Properties predicted by machine learning (not simulated directly):

Calculations on Na3NbTe4 (space group P-43m) (for T = 300 K) with ML-r2SCAN+rVV10 yield a four phonon percent of heat carrying phonons scattering of 30.4.

Calculations on HoCoAs2 (space group Cmcm) with ML-r2SCAN yield a permittivity at 633 nm (ε2) of 15.9.